Machine-learning estimates, not calculations

Pt2Si (112) grown on BAs (110) / ML-r2SCAN+rVV10 (remark: this method failed a lab check: work of separation) / ideal work of separation: 1.97 J m-2
MoP (0001) grown on MgH2 (100) / ML-r2SCAN+rVV10 (remark: this method failed a lab check: work of separation) / ideal work of separation: 2.32 J m-2